These calculated values have been blurred a little, so none is exact

compound	case	functional	binding energy of the complex (neutral defects, positive if bound) [eV]
theta-Al$_2$O$_3$	oxygen–aluminum divacancy (V$_\text{O}$–V$_\text{Al}$)	approximate HSE06	7